Surrogate-model predictions

formula	functional	remark	work of separation [J/m²]
R-3 MgPSe3(0001) on P63mc AlN(0001)A	surrogate r²SCAN+rVV10	-	0.39
Rh(111)/KBr(110) interface	surrogate r²SCAN+rVV10	this method failed a lab check: a work of adhesion's change between two substrates	0.58